# Surrogate-model predictions for materials that may not exist

RbInW2O8 (#15)
functional: ML-r2SCAN
density of states effective mass for electrons: 7.8 m_e